ML estimates for real and hypothetical materials (not simulated directly)

Calculations on LaPtTe (P63/mmc) with ML-hybrid DFT (HSE06) yield an estimated VBM–CBM gap of 0.00 eV.
Calculations on ScIn5Se3S6 (P63cm) with ML-evGW0 yield an estimated VBM–CBM gap of 2.04 eV.